Estimates, from a fitted model

For each compound: ML-estimated band gap [eV]; ML-estimated thermal conductivity [W/(m K)]
Y2.3Sc0.7NS3 2.23 2.42
CrI4NO5 1.67 1.41
Lu0.6Nd0.4VO4 3.58 6.3
GeBiTe3 0.15 0.71
KSnAsSe0.05S4.95 2.12 0.95
RbIn(SnSe3)2 1.82 0.70
ScBi3O6 2.79 1.38
GaN0.87Sb0.13 1.64 18.9
FeAs2S4 1.22 2.13
Cu2HgGe0.99Sn0.01Te4 0.47 1.57
Cs2Te0.96Sn0.04Br6 2.18 0.413
Sr3In2(VO4)4 2.72 1.98
TiPdO3 1.79 7.1
Li0.86Ag0.14InSe2 2.01 2.18
CsHoCuSe3 1.54 0.95
Cu2ZnSn0.8Ge0.2S4 1.58 3.64